Properties predicted by machine learning for possibly hypothetical materials

When AuNiF5 (C2/c) is calculated with ML-r²SCAN+U+rVV10, the log-log slope of magnetic moment versus volume is -0.03.
We ran ML-r²SCAN+U on Cr4CaBaO8 (P21/c) and found that its log-log slope of magnetic moment versus volume is 0.25.
When Nb2CrBr (C2) is calculated with ML-r2SCAN, the log-log slope of magnetic moment versus volume is 1.48.
We ran ML-r2SCAN on CoRuB2 (Pmc21) and found that its log-log slope of magnetic moment versus volume is 5.44.